KTi7Fe15O37 [P-4m2] by ML-HSE06 → estimated band gap 2.89 eV
cubic CeO2(111)/monoclinic Cu2GeS3(010), fit 2 by ML-r2SCAN+rVV10 with HSE06 band edges → valence band offset E_v(CeO2) − E_v(Cu2GeS3) -2.20 eV